# A fitted model's guesses for known or invented materials (not simulated directly)

Na4Li7MgSn4 (space group P-43m); ML-DFT-r2SCAN; ratio of bulk modulus to shear modulus: 1.44
orthorhombic BaGeO3(001)/cubic PbS(111) junction; ML-r2SCAN+rVV10 with HSE06 band edges; conduction-band offset (film minus the substrate): 1.76 eV
barium palladium antimonide Ba3Pd2Sb4 (space group C2/m); ML-r2SCAN+rVV10; crystal binding energy relative to isolated atoms: 4.00 eV per atom
PdPt2Ag (space group R-3m); ML-DFT-r2SCAN; density of states at the Fermi energy: 1.00 per eV per atom
InK2S4Sb (space group Pmn21); ML-r2SCAN + SOC; conduction-band spin splitting: 2.6 meV
BaCaLa2Co intermetallic (space group P4/mmm); ML-DFT-r2SCAN; formation energy E_f calculated with spin–orbit coupling (SOC): 0.00 eV per atom
NaTcSe4 (space group P2/m); ML-DFT-r2SCAN; tensile modulus: 30.6 GPa
YMgSn2 intermetallic (space group I-42m); ML-DFT-r2SCAN; reflectance at 550 nm: 59.4 %
SeTa3Te (space group I4/mmm); ML-r2SCAN+rVV10; lattice vibrational free energy at 50 K: 25.8 meV/atom
FeMg2O10ScTa2 (space group C2/c); ML-r2SCAN+U; mass density: 6.13 g/cm^3
CuAlO2(01−12)–TiN(001) interface; ML-r2SCAN+rVV10 (remark: this method failed a lab check); angle of contact: 110 degrees
scandium niobium aluminum carbide Sc2Nb3AlC3 (space group R3); ML-DFT-r2SCAN; zero-point energy: 62.3 meV/atom
As2K2PtSe6 (space group P-3); ML-r2SCAN+rVV10; hole effective mass in the ab plane: 1.08 m_0
yttrium titanium zirconium boride YTi3Zr2B6 (space group C2/m); ML-DFT-r2SCAN; minimum principal-axis bare plasma energy ħω_p,min: 2.29 eV
B7Ga5 (space group C2/m); ML-DFT-r2SCAN; transverse acoustic velocity: 3.35 km s⁻¹
orthorhombic Ag3Sn(100)/tetragonal AgIn5Se8(001); ML-r2SCAN+rVV10; interfacial dipole: -0.13 eV